Estimates, from a fitted model

# ML-estimated elastic stiffness constant C11 [gigapascals]; ML-estimated thermal conductivity [W/(m K)]; ML-estimated Debye θ [K]; ML-estimated formation enthalpy [eV atom⁻¹]; ML-estimated linear thermal expansion coefficient [10⁻⁶/K]
Ta0.985Te1.5S0.5 | 82 3.52 160 -0.62 11
Ta0.5W0.5 (Im-3m) | 371 98 290 -0.11 6.1
Gd5Sn24 | 80 19.8 200 -0.39 16
Al0.15Sn0.85 | 70 36.1 200 -0.05 19
K6I4O | 27.0 0.74 150 -1.59 35
MnBr3 (manganese tribromide) | 28.4 1.21 150 -0.98 28
Ga1.84Bi0.16O3 | 274 4.50 500 -2.14 7.7
Al0.24Sc0.76N | 410 10.3 860 -2.00 9
Pt0.5As0.5 | 210 19.8 200 -0.43 11
TbRb2AgF6 | 83 0.92 230 -3.13 20
MoYb6S12 (R-3) | 111 1.27 260 -1.83 12
NiCrMn | 185 15.1 420 -0.12 14
MnAl2 | 199 18.9 530 -0.22 15
KCl0.8Br0.2 | 39.1 3.64 210 -2.22 39
RuGd6Ba5O16 | 182 1.63 350 -3.28 9
PrGe3B4 | 238 23.0 460 -0.36 9
CoTlO2 | 169 7.2 250 -1.02 9
Eu0.5Hf0.5 | 62 13.2 160 -0.03 16
EuCu | 53 18.6 170 -0.17 25
KBr0.9Cl0.1 | 35.6 2.58 170 -2.06 40
Be2MnO4 (R-3) | 343 10.7 800 -2.55 8
Tm0.73Tb0.27VO4 | 241 6.1 420 -3.18 4.7
SCl6 (sulfur hexachloride) | 11.1 1.16 150 -0.29 37
IrGe0.5B0.5 | 346 13.3 260 -0.28 9
Ru0.3C0.7 | 479 57 670 0.29 4.9
FeHo3O6 | 255 4.16 420 -3.38 9
Ge0.96Mn0.04 (Fd-3m) | 108 10.1 320 0.02 9
Al0.85Sc0.15N (P63mc) | 332 8.4 840 -1.69 4.7
Ba3Sn4ClF13 | 68 0.75 220 -3.05 23
KI0.85Cl0.15 | 27.9 1.75 140 -1.77 41
Sn7Fe5Dy | 163 6.5 320 -0.15 15
YGa0.05Al7.95Fe4 | 255 16.0 530 -0.39 12